Ca₂Cu₅O₇ (P2/m, monoclinic), neutral v_Cu defect, Cu-rich
functional: ML-r2SCAN+U+rVV10
formation energy: 1.84 eV

β-AlIn₀.₅Ga₀.₅O₃/β-(Al₀.₇₅In₀.₂₅)₂O₃ heterostructure, (−201) orientation, at the in-plane lattice constant of β-Al₂O₃
functional: an ML model of a dielectric-dependent hybrid+SOC
remark: this method failed a lab check
electron barrier from the first layer into the second: 0.77 eV

MoPd2 (P2/m), (110) surface
functional: ML-RPBE
adsorption energy of C by RPBE: 1.83 eV

monolayer Bi2Te3 on Rh(111)
functional: ML-r2SCAN+rVV10 with HSE06 band edges
remark: this method failed a lab check
electron barrier: -0.59 eV

As4Te3 (Pnma)
functional: ML-DFT (r2SCAN)
electronic permittivity by r2SCAN: 11.3

amorphous In54Al28Ga18 oxide
functional: ML-r2SCAN+rVV10
remark: a learned potential made the glass
density: 5.67 g/cm³

a-SiO₂/a-HfO₂ (oxide layer: 50% Sc + 50% Ti)
functional: ML-DFT (r2SCAN)
remark: a learned potential made the glass; this method failed a lab check; the HfO2 is largely crystalline
threshold shift: -0.070 V

cadmium sulfide (10-10) with a ZrGa₂ overlayer
functional: ML-r2SCAN with HSE06 band edges
remark: this method failed a lab check
electron barrier: 0.05 eV

KMg₂Al₂SbTe₄ (C2, monoclinic), v_K defect
functional: ML-hybrid DFT (HSE06)
remark: further charges may be stable
transition level above valence band (0/-1): 0.27 eV

GaCrSiO5 (Pnma), (111) surface
functional: ML-DFT-PBEsol
ionization potential: 5.95 eV

sodium fluoride (100) (Fm-3m) on a bismuth germanate (100) (I-43d) substrate
functional: ML-r2SCAN+rVV10 with HSE06 band edges
valence offset (film less substrate): -1.52 eV

AgNi₃B₂ (P6₂22, hexagonal)
functional: ML-DFT-PBEsol
resistivity at 300 K: 19.5 μΩ cm

BaPrFe2O5 (Pmma)
functional: ML-hybrid DFT (HSE06)
electronic permittivity: 4.94

amorphous Ge₀.₄₄In₀.₃₇Zn₀.₁₉O₁.₆₂₅
functional: ML-DFT (r2SCAN)
remark: a learned potential made the glass
static dielectric constant: 12.0

PtBi on 3C-SiC(001)
functional: ML-DFT (r2SCAN)
interface energy: 0.82 J/m²

Pt₃Sn(111)–bismuth oxychloride (001) interface
functional: ML-r2SCAN+rVV10 with HSE06 band edges
electron barrier: 0.36 eV

amorphous SiO2/HfO2 with an oxide layer of 75% Ba and 25% Ta
functional: ML-DFT (r2SCAN)
remark: a learned potential made the glass; this method failed a lab check; the HfO2 is largely crystalline
threshold shift: -1.123 V

MgSO₄ (Pnma, orthorhombic)
functional: ML-r2SCANh
static dielectric constant: 6.6

CuRuO₄(201) surface (Cmmm, orthorhombic)
functional: ML-DFT (r2SCAN)
surface energy: 0.81 J/m²

Y₃AlSe₆ (Cmc2₁, orthorhombic)
functional: ML-r2SCAN and r2SCAN+rVV10
static dielectric constant: 12.9

amorphous Hf₀.₈₂Si₀.₁₈OxNy (N/(N+O) = 0.4)
functional: ML-r2SCAN+rVV10
remark: a learned potential made the glass
Young's modulus: 157 GPa

NaGeSiN₃ (P2₁, monoclinic)
functional: ML-DFT (r2SCAN)
remark: without LO-TO splitting
highest zone-center phonon frequency: 1009 cm⁻¹

PdNi₃Sb₈ (Pm-3m, cubic)
functional: ML-r2SCAN, quasi-harmonic to first order
mean linear thermal expansion at 300 K by r2SCAN: 11.7 10⁻⁶/K

SrMn₂Cu₂Ge₂ (R-3m, rhombohedral)
functional: ML-DFT (r2SCAN)
shear modulus: 43.8 GPa

Sr₂AlGeAs (P2₁/m, monoclinic), temperature: 300
functional: ML-r2SCAN+rVV10
mean lattice thermal conductivity with one isotope of each element at 300 K by the Boltzmann equation in r2SCAN: 2.31 W/(m K)

Al15Ga2SiGe9 (Cm)
functional: ML-DFT (r2SCAN)
estimated band gap: 0.00 eV

Pnma SrIn2O4(100) on R-3 ScCl3(0001)
functional: ML-r2SCAN+rVV10
remark: this method failed a lab check
work of separation: 0.47 J/m²

RbSn3Te3Mo6Se7 (R-3)
functional: ML-DFT (r2SCAN)
shear modulus: 18.8 GPa

Al₂TeO₆ (P-31m, trigonal)
functional: ML-DFT (r2SCAN)
formation energy: -2.30 eV per atom

YCuAlS₃ (P2₁, monoclinic), neutral v_Cu defect, Cu-rich
functional: ML-DFT (r2SCAN)
formation energy: -0.15 eV

amorphous In₀.₆₃Al₀.₁₆Ga₀.₁₄W₀.₀₇O₁.₆₀₅
functional: ML-r2SCAN+rVV10
remark: a learned potential made the glass
density: 6.24 g/cm³

Sc2SiSe5 (C2/m)
functional: ML-HSE06 with spin-orbit coupling where it matters, over all directions
mean electron effective mass: 0.76 electron masses